Ca6Pd5Cu (Immm), (011) surface
functional: ML-r²SCAN
work function: 2.72 eV

junction between In0.5Ga0.5As0.6875Sb0.3125 and Al0.0625In0.9375P grown on InP(001)
functional: ML-HSE06+SOC
remark: this method failed a lab check
VBM of the first layer relative to the second layer: 0.86 eV